Crystal, Symmetry, Method, Remark, Site magnetic moment (max.) [μ_B]
Nd₂ZrVO₆, P4/mnc, ML-r²SCAN, 4f moments left out, 1.98
CrThAsO6, P-31c, ML-r²SCAN+U, -, 2.47